Q: What does ML-r2SCAN+rVV10 give for the (0001) surface of Zr5CuSb3 (space group P-6m2)?
A: The specific surface energy is 1.73 J m-2.

Q: What does ML-r2SCAN meta-GGA give for GaAlF4 (space group C2/c)?
A: The G-modulus is 28.6 GPa.

Task: estimate the ML-r2SCAN+rVV10 result for Ag$_{2}$O$_{3}$ (010) [Fdd2] covered by SrO (100) [Fm-3m], lattice match 2 (remark: this method failed a lab check).
Answer: work per unit area to separate the interface into two free surfaces 1.43 J m-2

Task: estimate the ML-r2SCAN+rVV10 with HSE06 band edges result for Th$_{3}$P$_{4}$ (110) [I-43d] covered by InF$_{3}$ (10-14) [R-3c].
Answer: valence-band edge of InF$_{3}$ above that of Th$_{3}$P$_{4}$ -5.45 eV

Q: What does ML-r2SCAN with HSE06 band edges give for a CuAl$_{2}$/SiGe (110) Schottky contact (remark: this method failed a lab check)?
A: The n-SBH is 0.77 eV.

Task: estimate the ML-r2SCAN+rVV10 with HSE06 band edges result for an antimony interstitial in AuNa$_{2}$Sb (space group Cmcm) (remark: further charges may be stable).
Answer: donor level (+/0) above E$_{v}$ 0.45 eV

Task: estimate the ML-r2SCAN+rVV10 result for TiS$_{2}$/1L α-In$_{2}$Se$_{3}$ (octahedral In down).
Answer: rigid work of separation 0.25 J m-2

Q: What does ML-r2SCAN meta-GGA give for a La$_{2}$Sn$_{5}$/AlGaAs$_{2}$ (001) Schottky contact?
A: The interfacial energy is -0.02 J m-2.

Q: What does ML-HSE06 hybrid DFT give for Ti$_{2}$FeMn$_{2}$O$_{8}$·2H$_{2}$O (space group P-1)?
A: The predicted E$_{gap}$ is 2.19 eV.

Q: What does ML-r2SCAN+U give for O$_{6}$Sc$_{2}$Zr (space group Cm) (remark: without LO-TO splitting)?
A: The top zone-centre optical mode is 920 1/cm.

Q: What does an ML model of the study of a defect (r2SCAN, against HSE06's band edges) give for boron replacing tin in foordite (Nb$_{2}$O$_{6}$Sn) (remark: further charges may be stable)?
A: The E$_{form}$ (mid-gap Fermi level, growth conditions favoring the defect) is 1.49 eV.

Q: What does ML-r2SCAN meta-GGA give for F$_{3}$P$_{3}$Si$_{2}$Te(1 0 0) (space group P4/nmm) (from the bulk band edges)?
A: The VBM depth below vacuum is 5.71 eV.

Q: What does ML-r2SCAN meta-GGA give for Al$_{7}$C$_{3}$N$_{3}$(0001) (space group P6$_{3}$mc)?
A: The E$_{ad}$ of H using r²SCAN is 0.51 eV.

Task: estimate the ML-r2SCAN+rVV10 result for amorphous Nb32Al28Mg28Ta12 oxide (remark: a learned potential made the glass).
Answer: density 4.60 g/cm^3

Task: estimate the ML-r2SCAN+U+rVV10 result for Br$_{3}$Co (space group R-3) (remark: without LO-TO splitting).
Answer: top zone-centre optical mode 258 1/cm

Q: What does ML-r2SCAN with HSE06 band edges give for K on Ba's site in Ba4Be4Si19 (space group P42mc) (in the growth that favours it most) (remark: further charges may be stable)?
A: The defect formation energy at mid-gap is 0.18 eV.